* Hf2SeO3 [C2/m], native Hf interstitial, at the defect's most favorable μ limit: ML-r2SCAN+rVV10 with HSE06 band edges (remark: further charges may be stable) formation energy with Fermi level in mid gap 4.45 eV
* Fr6Na3GaSb4 [P63/mmc], Na on Fr's site, in the growth that favours it most: ML-r2SCAN+rVV10 with HSE06 band edges (remark: further charges may be stable) formation energy with Fermi level in mid gap 0.26 eV
* Bi4Ta2O11 [P-1], W-for-Ta substitution, at the defect's most favorable μ limit: ML-r2SCAN with HSE06 band edges (remark: further charges may be stable) formation energy with Fermi level in mid gap 0.33 eV
* WS2 [P63/mmc], Tc on W's site: an ML model of the study of a defect (r2SCAN+rVV10, against HSE06's band edges, with one trapped carrier's self-interaction removed) (remark: further charges may be stable) defect's formation energy in mid-gap, under the growth that favours it 0.76 eV